Surrogate-model predictions

{"formula": "α-Ti3AlC2(0001)/rhombohedral CdCl2(0001)", "xc": "ML-predicted r2SCAN+rVV10", "remark": "this method failed a lab check: work of separation", "interface separation energy [J/m2]": 2.1}